Neural-network predictions for possibly hypothetical materials (not first-principles results):

chalcopyrite In0.5Ga0.5As, manganese dopant on a gallium site (MnGa), under the most favorable growth conditions for the defect by ML-r2SCAN+rVV10 with HSE06 band edges (remark: further charges may be stable) → formation energy with Fermi level in mid gap 0.5 eV